Surrogate-model predictions for known or invented materials.

Calculations on Sb(0001) on ZnWO4(010) (wolframite structure) with ML-r2SCAN+rVV10 with HSE06 band edges yield a ΦBn of 0.86 eV. With ML-r2SCAN+rVV10 with HSE06 band edges, we obtain for a Rh(001)/berlinite-structured GaPO4(01−12) stack a ΦBn of 2.71 eV. With ML-r2SCAN+rVV10 with HSE06 band edges, we obtain for a K(110)/M′-fergusonite-structured YTaO4(−111) stack a ΦBn of 0.53 eV. Calculations on Ru(0001) on Sr2TiO4(001) (K2NiF4 structure) with ML-r2SCAN+rVV10 with HSE06 band edges yield a ΦBn of 0.83 eV. With ML-r2SCAN+rVV10 with HSE06 band edges, we obtain for a Co(0001)/HfO2(−111) (baddeleyite type) stack a ΦBn of 2.09 eV. With ML-r2SCAN+rVV10 with HSE06 band edges, we obtain for an Ag(001)/SiC(10−10) (4H type) stack a ΦBn of 1.75 eV. Calculations on a NiAl(110)/pseudobrookite-structured Ta3N5(110) stack with ML-r2SCAN+rVV10 with HSE06 band edges yield a ΦBn of 0.38 eV. With ML-r2SCAN+rVV10 with HSE06 band edges, we obtain for a Ba(110)/litharge-structured SnO(001) stack a ΦBn of -0.59 eV. With ML-r2SCAN+rVV10 with HSE06 band edges, we obtain for Ce(111) on LaScO3(001) (orthorhombic perovskite structure) a ΦBn of 1.37 eV. With ML-r2SCAN+rVV10 with HSE06 band edges, we obtain for a Ni(111)/paratellurite-structured TeO2(100) stack a ΦBn of 1.95 eV. Calculations on an Os(0001)/orthorhombic perovskite-structured YAlO3(100) stack with ML-r2SCAN+rVV10 with HSE06 band edges yield a ΦBn of 3.53 eV. Calculations on Ni(001) on PbWO4(101) (scheelite structure) with ML-r2SCAN+rVV10 with HSE06 band edges yield a ΦBn of 1.86 eV.